Machine-learning estimates for possibly hypothetical materials.

ML-HSE run on Sr2CuAgS3 (space group Pbcm), (100) surface, from the bulk band edges finished: ionization potential = 4.8 eV
ML-r²SCAN run on Cs2LiPO4 (space group Pnma), (001) surface, from the bulk band edges finished: ionization potential = 4.2 eV
ML-r²SCAN run on AlSi2As (space group #122), (102) slab, from the bulk band edges finished: ionization potential = 5.2 eV
ML-r²SCAN run on Sr2Hf3O8 (space group #12), (100) slab, from the bulk band edges finished: ionization potential = 3.6 eV
ML-HSE run on P2O5 (space group #92), (101) slab, from the bulk band edges finished: ionization potential = 10.7 eV
ML-HSE run on Ca2RuSbO6 (space group #14), (010) slab, from the bulk band edges finished: ionization potential = 5.8 eV
ML-HSE run on La4N2S3 (space group #15), (20-1) slab, from the bulk band edges finished: ionization potential = 5.3 eV
ML-HSE run on LuBO2Se (space group #36), (130) slab, from the bulk band edges finished: ionization potential = 6.1 eV
ML-HSE run on BiGaO3 (space group #62), (100) slab, from the bulk band edges finished: ionization potential = 6.7 eV
ML-r²SCAN run on Cd2ZnO3 (space group #44), (010) slab, from the bulk band edges finished: ionization potential = 5.8 eV
ML-HSE run on KPd(SO4)2 (space group P2/c), (120) surface, from the bulk band edges finished: ionization potential = 8.6 eV
ML-HSE run on SrSbF5 (space group #57), (011) slab, from the bulk band edges finished: ionization potential = 7.7 eV
ML-HSE run on KGaCr2O8 (space group #12), (100) slab, from the bulk band edges finished: ionization potential = 9.5 eV
ML-HSE run on La3CuO5 (space group P1), (001) surface, from the bulk band edges finished: ionization potential = 4.9 eV
ML-HSE run on Ge2WO5 (space group #9), (20-1) slab, from the bulk band edges finished: ionization potential = 6.5 eV
ML-HSE run on SrCaZnSbP (space group #36), (100) slab, from the bulk band edges finished: ionization potential = 3.7 eV
ML-HSE run on SrNb2O6 (space group #52), (101) slab, from the bulk band edges finished: ionization potential = 7.1 eV
ML-HSE run on olivine Mn2GeS4, (010) slab, from the bulk band edges finished: ionization potential = 6.0 eV
ML-HSE run on Cs5InTe4 (space group #23), (010) slab, from the bulk band edges finished: ionization potential = 3.7 eV
ML-HSE run on Ra2InIrO6 (space group #12), (001) slab, from the bulk band edges finished: ionization potential = 5.0 eV
ML-HSE run on Ba6HfZn6Te4S15 (space group #14), (110) slab, from the bulk band edges finished: ionization potential = 4.9 eV
ML-r²SCAN run on BeP2O6 (space group #60), (100) slab, from the bulk band edges finished: ionization potential = 9.5 eV
ML-r²SCAN run on FeGaSnS4 (space group #82), (100) slab, from the bulk band edges finished: ionization potential = 5.9 eV
ML-r²SCAN run on Cr2SnSe5 (space group #52), (100) slab, from the bulk band edges finished: ionization potential = 5.6 eV
ML-r²SCAN run on Rb3Zn2F7 (space group #139), (110) slab, from the bulk band edges finished: ionization potential = 7.3 eV
ML-r²SCAN run on AgSiTaO5 (space group #15), (110) slab, from the bulk band edges finished: ionization potential = 6.7 eV
ML-r²SCAN run on La3CrTeO6S3 (space group #176), (10-10) slab, from the bulk band edges finished: ionization potential = 4.8 eV
ML-r2SCAN+rVV10 run on CsKSb (space group #62), (100) slab, from the bulk band edges finished: ionization potential = 1.9 eV
ML-HSE run on double perovskite Sr2CoNbO6 (space group #225), (311) slab, from the bulk band edges finished: ionization potential = 6.7 eV
ML-r2SCAN+rVV10 run on Cs3RbCu2As2 (space group #6), (001) slab, from the bulk band edges finished: ionization potential = 1.7 eV
ML-HSE run on YCl3 (space group #148), (10-17) slab, from the bulk band edges finished: ionization potential = 9.2 eV
ML-r²SCAN run on CuInSiSe4 (space group #82), (100) slab, from the bulk band edges finished: ionization potential = 6.0 eV